SrHfO₃/SrSnO₃ heterojunction, (001) orientation, at the in-plane lattice constant of NdGaO₃ by an ML model of a dielectric-dependent hybrid + spin-orbit coupling (remark: this method failed a lab check) -> CBO (SrSnO₃ relative to SrHfO₃) -1.9 eV
BaSnO₃/LaSc₀.₅In₀.₅O₃ heterojunction, (001) orientation, at the in-plane lattice constant of SrTiO₃ by an ML model of a dielectric-dependent hybrid + spin-orbit coupling (remark: this method failed a lab check) -> CBO (LaSc₀.₅In₀.₅O₃ relative to BaSnO₃) 3.5 eV
SrSnO₃/AgNb₀.₂₅Sb₀.₇₅O₃ heterojunction, (001) orientation, at the in-plane lattice constant of SrTiO₃ by an ML model of a dielectric-dependent hybrid + spin-orbit coupling (remark: this method failed a lab check) -> CBO (AgNb₀.₂₅Sb₀.₇₅O₃ relative to SrSnO₃) -1.4 eV
LaGaO3/AgNb0.25Sb0.75O3 on BiAl0.75Sc0.25O3(001) by an ML model of a dielectric-dependent hybrid + spin-orbit coupling (remark: this method failed a lab check) -> CBO (AgNb₀.₂₅Sb₀.₇₅O₃ relative to LaGaO₃) -2.9 eV
LaScO₃/PbZr₀.₅Ge₀.₅O₃ heterojunction, (001) orientation, at the in-plane lattice constant of SrTiO₃ by an ML model of a dielectric-dependent hybrid + spin-orbit coupling (remark: this method failed a lab check) -> CBO (PbZr₀.₅Ge₀.₅O₃ relative to LaScO₃) -2.4 eV
β-AlGaO₃/β-(Al₀.₇₅Ga₀.₂₅)₂O₃ heterojunction, (−201) orientation, at the in-plane lattice constant of β-Al₀.₂₅Ga₁.₇₅O₃ by an ML model of a dielectric-dependent hybrid + spin-orbit coupling (remark: this method failed a lab check) -> CBO (β-Al₁.₅Ga₀.₅O₃ relative to β-AlGaO₃) 0.4 eV
PbZr0.75Sn0.25O3/KTa0.5Nb0.5O3 on SrZr0.75Sn0.25O3(001) by an ML model of a dielectric-dependent hybrid + spin-orbit coupling (remark: this method failed a lab check) -> CBO (KTa₀.₅Nb₀.₅O₃ relative to PbZr₀.₇₅Sn₀.₂₅O₃) -0.9 eV
Sr₀.₅Ca₀.₅HfO₃/KTaO₃ heterojunction, (001) orientation, at the in-plane lattice constant of BiScO₃ by an ML model of a dielectric-dependent hybrid + spin-orbit coupling (remark: this method failed a lab check) -> CBO (KTaO₃ relative to Sr₀.₅Ca₀.₅HfO₃) -2.4 eV
β-Al0.75Ga1.25O3/β-Al1.5Ga0.5O3 on β-Al0.5In0.25Ga1.25O3(010) by an ML model of a dielectric-dependent hybrid + spin-orbit coupling (remark: this method failed a lab check) -> CBO (β-Al₁.₅Ga₀.₅O₃ relative to β-Al₀.₇₅Ga₁.₂₅O₃) 0.7 eV
β-Al₀.₅In₀.₂₅Ga₁.₂₅O₃/β-Al₀.₅In₀.₅GaO₃ heterojunction, (−201) orientation, at the in-plane lattice constant of β-Ga₂O₃ by an ML model of a dielectric-dependent hybrid + spin-orbit coupling (remark: this method failed a lab check) -> CBO (β-Al₀.₅In₀.₅GaO₃ relative to β-Al₀.₅In₀.₂₅Ga₁.₂₅O₃) -0.2 eV
Ca₀.₅Pb₀.₅Zr₀.₅Hf₀.₅O₃/SrZrO₃ heterojunction, (001) orientation, at the in-plane lattice constant of LaScO₃ by an ML model of a dielectric-dependent hybrid + spin-orbit coupling (remark: this method failed a lab check) -> CBO (SrZrO₃ relative to Ca₀.₅Pb₀.₅Zr₀.₅Hf₀.₅O₃) -0.1 eV
BaZr₀.₅Ti₀.₅O₃/La₀.₅Y₀.₅ScO₃ heterojunction, (001) orientation, at the in-plane lattice constant of Sr₀.₅Pb₀.₅ZrO₃ by an ML model of a dielectric-dependent hybrid + spin-orbit coupling (remark: this method failed a lab check) -> CBO (La₀.₅Y₀.₅ScO₃ relative to BaZr₀.₅Ti₀.₅O₃) 2.0 eV